Surrogate-model predictions

ML-predicted r²SCAN+rVV10 predicts that a film of fcc Ni(111) on rhombohedral NaHF₂(011̄2) (remark: this method failed a lab check: work of separation) has a work of separation of 0.39 J/m^2.

ML-predicted r²SCAN+rVV10 gives a film of rhombohedral NiCl₂(0001) on tetragonal CuInSe₂(101) a work of separation of 0.21 J/m^2.

ML-predicted r²SCAN+rVV10 predicts that a film of orthorhombic ZrGe₂(010) on tetragonal Zr₃Si(100) has a work of separation of 3.69 J/m^2.

ML-predicted r²SCAN+rVV10 predicts that P31c Si3N4(10-10) on I4mm BaSrTi2O6(100) [perovskite (110)] has a work of separation of 2.42 J/m^2.

ML-predicted r²SCAN+rVV10 gives C2/m Sr2Ru3O10(100) on I4/mmm In(101) a work of separation of 1.68 J/m^2.

ML-predicted r²SCAN+rVV10 predicts that a film of tetragonal WSi₂(110) on cubic ZrB₁₂(111) has a work of separation of 4.09 J/m^2.

ML-predicted r²SCAN+rVV10 gives Pm-3n V3Sn(111) on Pm-3n V3Ge(111) a work of separation of 5.54 J/m^2.

ML-predicted r²SCAN+rVV10 gives P6/mmm ScB2(10-11) on Pnnm RuSb2(010) (remark: this method failed a lab check: work of separation) a work of separation of 2.01 J/m^2.

ML-predicted r²SCAN+rVV10 predicts that a film of fcc Cu(111) on AlB2-type ThNi₂(101̄0) has a work of separation of 3.19 J/m^2.

ML-predicted r²SCAN+rVV10 predicts that Im-3m Ta(100) on Fm-3m NdN(100) (remark: this method failed a lab check: work of separation) has a work of separation of 2.56 J/m^2.

ML-predicted r²SCAN+rVV10 predicts that a RuAl(110)/Si-terminated X1 oxyorthosilicate-structured La₂SiO₅(010) stack (remark: this method failed a lab check: a work of adhesion's change between two substrates) has a work of separation of 1.04 J/m^2.

ML-predicted r²SCAN+rVV10 predicts that a film of cubic CuCl(110) on hexagonal CuScO₂(112̄0) has a work of separation of 0.94 J/m^2.